Neural-network predictions for possibly hypothetical materials (not calculations):

1L ZrSe3/TaS2 interface | ML-r2SCAN+rVV10 with HSE06 band edges (remark: this method failed a lab check) | barrier height Φ_Bn 1.10 eV
1L HfS2/Bi(01-12) interface | ML-r2SCAN+rVV10 with HSE06 band edges (remark: this method failed a lab check) | barrier height Φ_Bn 0.26 eV
monolayer SnO on Mg(10-10) | ML-r2SCAN+rVV10 with HSE06 band edges (remark: this method failed a lab check) | barrier height Φ_Bn 1.48 eV
1L MoSSe (S side down)/Ir(100) interface | ML-r2SCAN+rVV10 with HSE06 band edges (remark: this method failed a lab check) | barrier height Φ_Bn 0.75 eV
1L SnS2/AuIn2(111) interface | ML-r2SCAN+rVV10 with HSE06 band edges (remark: this method failed a lab check) | barrier height Φ_Bn 0.18 eV
1L WSSe (Se side down)/HfN(100) interface | ML-r2SCAN+rVV10 with HSE06 band edges (remark: this method failed a lab check) | barrier height Φ_Bn 0.36 eV
1L BiOI/Hf(0001) interface | ML-r2SCAN+rVV10 with HSE06 band edges (remark: this method failed a lab check) | barrier height Φ_Bn -0.71 eV
monolayer MoS2 on NbSe2 | ML-r2SCAN+rVV10 with HSE06 band edges (remark: this method failed a lab check) | barrier height Φ_Bn 1.42 eV
1L MoSi2N4/TiC(100) interface | ML-r2SCAN+rVV10 with HSE06 band edges (remark: this method failed a lab check) | barrier height Φ_Bn 0.77 eV
1L PtTe2/Ru(10-11) interface | ML-r2SCAN+rVV10 with HSE06 band edges (remark: this method failed a lab check) | barrier height Φ_Bn 1.07 eV
1L BiOBr/PdBi2 interface | ML-r2SCAN+rVV10 with HSE06 band edges (remark: this method failed a lab check) | barrier height Φ_Bn -0.44 eV
monolayer PtS2 on Mo(111) | ML-r2SCAN+rVV10 with HSE06 band edges (remark: this method failed a lab check) | barrier height Φ_Bn 1.74 eV
1L ZrSe2/Fe(110) interface | ML-r2SCAN+rVV10 with HSE06 band edges (remark: this method failed a lab check) | barrier height Φ_Bn 0.31 eV
1L MoS2/Cd(10-10) interface | ML-r2SCAN+rVV10 with HSE06 band edges (remark: this method failed a lab check) | barrier height Φ_Bn 0.35 eV
1L ZrSe2/PdTe2 interface | ML-r2SCAN+rVV10 with HSE06 band edges (remark: this method failed a lab check) | barrier height Φ_Bn 0.26 eV
monolayer MoSSe (S side down) on NbSe2 | ML-r2SCAN+rVV10 with HSE06 band edges (remark: this method failed a lab check) | barrier height Φ_Bn 1.18 eV
1L InSe/ZrSiS interface | ML-r2SCAN+rVV10 with HSE06 band edges (remark: this method failed a lab check) | barrier height Φ_Bn 0.72 eV
monolayer ZrSe2 on Au(111) | ML-r2SCAN+rVV10 with HSE06 band edges (remark: this method failed a lab check) | barrier height Φ_Bn 0.26 eV
1L HfS2/TiTe2 interface | ML-r2SCAN+rVV10 with HSE06 band edges (remark: this method failed a lab check) | barrier height Φ_Bn 0.29 eV
1L ZrS2/Ta(111) interface | ML-r2SCAN+rVV10 with HSE06 band edges (remark: this method failed a lab check) | barrier height Φ_Bn 0.61 eV
1L BiOI/Ti2CCl2 interface | ML-r2SCAN+rVV10 with HSE06 band edges (remark: this method failed a lab check) | barrier height Φ_Bn -0.04 eV
1L HfSe2/Hf(10-10) interface | ML-r2SCAN+rVV10 with HSE06 band edges (remark: this method failed a lab check) | barrier height Φ_Bn 0.26 eV
1L GeSe/Ru(10-11) interface | ML-r2SCAN+rVV10 with HSE06 band edges (remark: this method failed a lab check) | barrier height Φ_Bn 0.75 eV
1L PdS2/RhTe2 interface | ML-r2SCAN+rVV10 with HSE06 band edges (remark: this method failed a lab check) | barrier height Φ_Bn 0.96 eV